Ba4GaH2BrN6 (C2/c) by ML-r2SCAN -> highest Γ-point LO phonon wavenumber 3111 1/cm
Bi2O(AsO4) (C2/c, No. 15) by ML-r2SCAN -> energy separation between the two highest valence bands 0.123 eV